{"formula": "solid solution of gold in copper at a temperature of 800 K", "xc": "ML-r2SCAN", "ΔG_seg at grain boundaries [eV]": -0.32}
{"formula": "Ta8La", "sg": "I4/mmm", "xc": "ML-r2SCAN", "heat of formation [eV per atom]": 0.15}
{"formula": "a-Co₇₀Y₁₇Zr₁₃", "xc": "ML-r2SCAN", "remark": "a learned potential made the glass", "density (d) [g/cm³]": 7.30}
{"formula": "ZnSiN₂ (010)", "sg": "Pna2₁", "xc": "ML-r2SCAN", "r²SCAN adsorption energy of CO [eV]": -0.95}